Estimates for ideal, clean interfaces

Calculations on B1 ThSe(100) with a cubic LaPd$_3$(100) overlayer with estimated r²SCAN+rVV10 yield a work of separation of 2.76 J/m². With estimated r²SCAN+rVV10, we obtain for orthorhombic LiB$_3$O$_5$(100) with a tetragonal TiAl$_3$(112) overlayer (remark: this method failed a lab check: work of separation) a work of separation of 0.8 J/m². Calculations on hexagonal Ti$_2$AlC(0001) with a tetragonal Ta$_2$Ni(101) overlayer with estimated r²SCAN+rVV10 yield a work of separation of 4.4 J/m². Calculations on body-centered cubic W(100) with a tetragonal CoGa$_3$(100) overlayer with estimated r²SCAN+rVV10 yield a work of separation of 4.46 J/m². With estimated r²SCAN+rVV10, we obtain for hexagonal K$_3$P(10$\bar{1}$0) with a tetragonal Pd$_4$S(100) overlayer (remark: this method failed a lab check: work of separation) a work of separation of 1.52 J/m². Calculations on FeB-type ZrGe(010) with a C49 ZrSi$_2$(010) overlayer with estimated r²SCAN+rVV10 yield a work of separation of 2.94 J/m². With estimated r²SCAN+rVV10, we obtain for orthorhombic BiInO$_3$(100) with a cubic PtP$_2$(110) overlayer a work of separation of 1.42 J/m². With estimated r²SCAN+rVV10, we obtain for cubic LaTe(100) with an AlB2-type YbSi$_2$(11$\bar{2}$1) overlayer a work of separation of 1.51 J/m². With estimated r²SCAN+rVV10, we obtain for I4/mmm WSi2(101) on P63/mmc Mo2GaC(0001) a work of separation of 4.79 J/m². Calculations on hexagonal MgTe(10$\bar{1}$0) with a rhombohedral Al$_4$C$_3$(0001) overlayer with estimated r²SCAN+rVV10 yield a work of separation of 0.46 J/m². With estimated r²SCAN+rVV10, we obtain for hexagonal ZnS(10$\bar{1}$0) with a wurtzite-stannite Cu$_2$MgSiS$_4$(010) overlayer a work of separation of 0.56 J/m². Calculations on Im-3m Cr(100) on R-3m RbSmSe2(10-11) with estimated r²SCAN+rVV10 (remark: this method failed a lab check: work of separation) yield a work of separation of 0.84 J/m². Calculations on tetragonal SnO$_2$(101) with an orthorhombic PtSi(100) overlayer with estimated r²SCAN+rVV10 (remark: this method failed a lab check: work of separation) yield a work of separation of 1.96 J/m². With estimated r²SCAN+rVV10, we obtain for P63/mmc NiSb(0001) on P63/mmc InSe(0001) (remark: this method failed a lab check: work of separation) a work of separation of 1.56 J/m². With estimated r²SCAN+rVV10, we obtain for orthorhombic Pd$_2$B(101) with a body-centered cubic V(110) overlayer a work of separation of 4.57 J/m². Calculations on rhombohedral CuInO$_2$(01$\bar{1}$2) with a H-phase Ti$_2$AlN(0001) overlayer with estimated r²SCAN+rVV10 (remark: this method failed a lab check: work of separation) yield a work of separation of 3.69 J/m².